Estimates, from a fitted model

For each compound: ML-estimated static relative permittivity; ML-estimated melting point [K]
La$_{0.2}$Nd$_{0.8}$CoO$_{2.992}$ = 20.2, 2000
SrAsO$_4$ = 8.9, 1500
Ca2HBO4 [Pbca] = 9.4, 1400
SrSm$_2$CuO$_5$ = 18.5, 2100
Tb3Fe3RuS11 = 18.3, 1500
Bi$_2$Cu(SO$_3$)$_4$ = 11.4, 830
C$_{0.6}$N$_{0.4}$ = 3.64, 570
Gd$_2$Al$_3$Ta$_3$Ti$_5$O$_{25}$ = 30.2, 1900
Ga2CoSe4 = 10.8, 1300
Ba$_5$Nb$_3$Sb$_{0.6}$Ta$_{0.4}$O$_{15}$ = 28.9, 1900
YbSmO$_3$ = 21.9, 2600
La$_{1.83}$Sr$_{0.17}$CuO$_4$ = 26.3, 2000
Pr$_3$NiBr$_3$O$_4$ = 12.5, 1600
Rb2MnBr4 = 6.2, 810
Ba2Tb0.85Ce0.018Pr0.15NbO6.04 = 42.1, 2500
Ca$_2$WO$_5$ = 17.2, 1900